We used a machine-learned model to estimate what the named method would give for every value below; these are not calculations or measurements. Some random noise has been added.

If surrogate HSE is used for a complex of one vacancy and two B and one Bi on adjoining lattice sites in Si-I (remark: all defects neutral), the resulting overall binding energy is 3.5 eV.
Applied to Ag (111) bonded to ZrO$_2$ (-111) (baddeleyite structure) with Al impurities at 1.2e15 cm⁻² in between (remark: not checked against measurements), surrogate r²SCAN gives the film-substrate work of separation (including relaxation, with the impurity remaining on the surface where it is more stable) as 0.8 J m⁻².
Based on surrogate r²SCAN, the interfacial work of separation (both surfaces relaxed, impurity retained by the one that binds it more strongly) for the Pd (001)/W$_2$C (111) (ζ-Fe2N type) boundary decorated with B at an areal density of 13.2 nm^-2 (remark: not checked against measurements) is estimated at about 3.1 J m⁻².
For the interface between K (110) and Ti-terminated Ti$_2$AlN (0001) (211 MAX type) containing a sheet density of 9.6e14 C atoms per cm² (remark: this method has passed no lab check, and failed one on pairs that react), the work of adhesion (energy per area to part the interface into relaxed surfaces, leaving the impurity where the energy is lower) at the surrogate r2SCAN+rVV10 level of theory is 1.74 J m⁻².
Within the surrogate HSE approximation, the binding energy (positive if they attract) (between neutral defects) for the In–N complex (In<sub>Sr</sub>–N<sub>i</sub>) in tetragonal TiSrO<sub>3</sub> (I4/mcm, #140) takes the value about 3.3 eV.
Checked the surrogate HSE complex binding energy (> 0 is attractive) for neutral defects for the Na–Cl complex (Na_Si–Cl_i) in Si and got 2.76 eV.
Method: surrogate HSE; property: binding energy (positive if they attract) (between neutral defects); structure: a pair made of a tungsten dopant on a lanthanum site and a lanthanum vacancy defect (W(La)–v(La)) in hexagonal La₂O₃; value: 1.76 eV.
In surrogate HSE, the binding energy of the complex for neutral defects (isolated defects minus complex) associated with the As_O–Pdᵢ pair in tetragonal SnO is 0.9 eV.
Question: For a Si dopant on a Ti site adjacent to a Cu interstitial defect in rutile (TiO₂), what is the Eb (neutral pair from neutral constituents, positive = bound) in surrogate HSE? Answer: 1.21 eV.
